formula, space group, theory, surface energy γ [J/m^2]
Cs4RbSnP3 (10-1), P2_1/c, ML-r2SCAN meta-GGA, 0.20
LiBF6·3H2O (0001), P6_3mc, ML-r2SCAN+rVV10, 0.24